Formula, Symmetry, Method, Result
RbNaO (114), "I4/mmm, no. 139", ML-r²SCAN+rVV10, filled surface states above valence top 0.193 eV
V3Ru4Ga, "P4/mmm, no. 123", ML-DFT (r2SCAN), interband ε2 (5 eV) 11.5